Surrogate-model predictions

According to estimated r2SCAN+rVV10, Ti3AlN(110)/TmIn3(111) has a W_sep of 3.03 J/m².
At the estimated r2SCAN+rVV10 level, VH2(110)/LaNi2(110) shows a W_sep of 2.78 J/m².
At the estimated r2SCAN+rVV10 level, Pt3Si(11-1)/TaSi2(10-10) shows a W_sep of 3.9 J/m².
According to estimated r2SCAN+rVV10, Al3Sc(111) on B-ended rhenium diboride-type ReB2(0001) (remark: this method has passed no lab check, and failed one on pairs that react) has a W_sep of 2.51 J/m².
At the estimated r2SCAN+rVV10 level, Pm-3m TmAu(111) on Im-3m Fe(110) shows a W_sep of 3.08 J/m².
At the estimated r2SCAN+rVV10 level, LaCuO2(01-12)/TiNiSn(100) shows a W_sep of 1.42 J/m².
At the estimated r2SCAN+rVV10 level, Tc(0001)/Li2Se(111) (remark: this method failed a lab check: work of separation) shows a W_sep of 0.95 J/m².
At the estimated r2SCAN+rVV10 level, TaGe2(10-10)/ZnAl2S4(110) (remark: this method failed a lab check: work of separation) shows a W_sep of 1.35 J/m².
According to estimated r2SCAN+rVV10, I4/mcm Ta5Ge3(101) on I41/amd SrCu2O2(100) (remark: this method failed a lab check: work of separation) has a W_sep of 2.17 J/m².
At the estimated r2SCAN+rVV10 level, Rh(111)/YAg(110) shows a W_sep of 3.9 J/m².
At the estimated r2SCAN+rVV10 level, Ru2B3(10-10)/Pa(110) shows a W_sep of 5.13 J/m².
At the estimated r2SCAN+rVV10 level, MgCN2(01-12)/Ba2ZrS4(001) shows a W_sep of 0.75 J/m².